# ML estimates for possibly hypothetical materials (not simulated directly)

ML-DFT (r2SCAN) predicts that melt-quenched amorphous Si20.3Ti9.8Mg4.9O65 (remark: a learned potential made the glass) has an estimated E_g (with band tails) of 3.12 eV.

ML-r²SCAN+D3 predicts that melt-quenched amorphous germanium-silicon-arsenic-selenium-sulfur (19 at.% Ge, 19 at.% Si, 7 at.% As, 24 at.% Se and 31 at.% S) (remark: a learned potential made the glass) has an estimated bandgap energy with band tails omitted of 2.00 eV.

ML-hybrid DFT (HSE06) gives melt-quenched amorphous germanium-antimony (72 at.% Ge and 28 at.% Sb) (remark: a learned potential made the glass) an estimated bandgap energy with band tails omitted of 1.37 eV.

ML-r²SCAN+D3 gives melt-quenched amorphous gallium-arsenic-selenium-sulfur (5 at.% Ga, 8 at.% As, 36 at.% Se and 51 at.% S) (remark: a learned potential made the glass) an estimated bandgap energy with band tails omitted of 1.70 eV.

ML-DFT (r2SCAN) gives melt-quenched amorphous Ga20Y15.3Sc7.2O44.2N13.2 (remark: a learned potential made the glass) an estimated E_g (with band tails) of 2.93 eV.

ML-r²SCAN+D3 predicts that melt-quenched amorphous germanium-antimony-selenium-sulfur (28 at.% Ge, 7 at.% Sb, 18 at.% Se and 47 at.% S) (remark: a learned potential made the glass) has an estimated bandgap energy with band tails omitted of 2.10 eV.

ML-DFT (r2SCAN) predicts that amorphous Mg47Al39Si14 oxide (remark: a learned potential made the glass) has an estimated E_g (with band tails) of 3.86 eV.

ML-hybrid DFT (HSE06) gives melt-quenched amorphous Sr17.8Si16.9Ta6.6O39.9N18.8 (remark: a learned potential made the glass) an estimated E_g (with band tails) of 3.85 eV.

ML-r²SCAN+D3 gives melt-quenched amorphous magnesium-arsenic-sulfur (22 at.% Mg, 36 at.% As and 42 at.% S) (remark: a learned potential made the glass) an estimated bandgap energy with band tails omitted of 2.07 eV.

ML-hybrid DFT (HSE06) predicts that melt-quenched amorphous Ge27.2Al10.1O48.9N13.8 (remark: a learned potential made the glass) has an estimated E_g (with band tails) of 3.79 eV.

ML-r²SCAN+D3 gives amorphous Te11Se89 (remark: a learned potential made the glass) an estimated bandgap energy with band tails omitted of 1.44 eV.

ML-r²SCAN+D3 gives melt-quenched amorphous germanium-antimony-selenium-sulfur (18 at.% Ge, 18 at.% Sb, 55 at.% Se and 9 at.% S) (remark: a learned potential made the glass) an estimated bandgap energy with band tails omitted of 1.79 eV.